# Surrogate-model predictions

Compound, Theory, Remark, Electron tunneling barrier [eV]
a-Si0.9Ti0.1O1.71P0.19 on 4H-SiC, ML-r²SCAN with hybrid band edges, a learned potential made the glass; this method failed a lab check, 2.5
a-Ta0.9Ga0.1O2.4 on GaN, ML-r²SCAN with hybrid band edges, a learned potential made the glass; this method failed a lab check, 1.3
amorphous Sc2O3 on In2AsP, ML-r²SCAN with hybrid band edges, a learned potential made the glass; this method failed a lab check, 2.9
amorphous P0.6Mg0.4O1.9 on AlGaAs2, ML-r²SCAN with hybrid band edges, a learned potential made the glass; this method failed a lab check, 2.8
a-Zr0.7La0.3O1.85 on Si, ML-r²SCAN with hybrid band edges, a learned potential made the glass; this method failed a lab check, 1.5
a-Al0.9Hf0.1O1.55 on GaSb, ML-r²SCAN with hybrid band edges, a learned potential made the glass; this method failed a lab check, 2.4
a-SiO1.22N0.52 on SiGe, ML-r²SCAN with hybrid band edges, a learned potential made the glass; this method failed a lab check, 3.1
a-YS0.91N0.39 on Si, ML-r²SCAN with hybrid band edges, a learned potential made the glass; this method failed a lab check, 1.0
a-Al0.6N0.4O1.9 on WSe2 monolayer, ML-r²SCAN with hybrid band edges, a learned potential made the glass; this method failed a lab check, 0.8
amorphous Si0.6Hf0.4O2 on Ge7Sn, ML-r²SCAN with hybrid band edges, a learned potential made the glass; this method failed a lab check, 4.0
a-Sc0.8Si0.2O1.6 on 4H-SiC, ML-r²SCAN with hybrid band edges, a learned potential made the glass; this method failed a lab check, 1.1
a-Y0.6Er0.4O1.5 on InGaAs2, ML-r²SCAN with hybrid band edges, a learned potential made the glass; this method failed a lab check; 4f levels left out, 2.5
a-NbO1.82P0.45 on GaN, ML-r²SCAN with hybrid band edges, a learned potential made the glass; this method failed a lab check, 0.9
a-In0.6Hf0.4O1.7 on InP, ML-r²SCAN with hybrid band edges, a learned potential made the glass; this method failed a lab check, 0.4
a-Hf2Al2O7 on Ga2AsSb, ML-r²SCAN with hybrid band edges, a learned potential made the glass; this method failed a lab check, 2.7
a-Ta0.8Nb0.2O1.52N0.65 on GaN, ML-r²SCAN with hybrid band edges, a learned potential made the glass; this method failed a lab check, 0.4